Machine-learning estimates, not calculations

Calculations on a P_N substitution beside iron replacing an aluminum atom in wurtzite AlN (P63mc) with ML-predicted HSE06 (remark: shallow levels aren't counted) yield a transition level for +2/+1 relative to the VBM of 0.55 eV.

With ML-predicted HSE06, we obtain for the Be_Al substitutional defect and La occupying one Al site on neighbouring sites in alpha-Al2O3 (R-3c) (remark: shallow levels aren't counted) a (+1/0) level measured from the valence band maximum of 1.2 eV.

With ML-predicted HSE06, we obtain for the Y_Hf-N_i complex in monoclinic HfO2 (remark: shallow levels aren't counted) a transition level above valence band (+3/+2) of 0.11 eV.